Surrogate-model predictions

[ML-estimated r2SCAN] polar orthorhombic HfO2 [Pca2_1, No. 29], Re hopping between interstitial positions, q = +3: migration barrier = 2.7 eV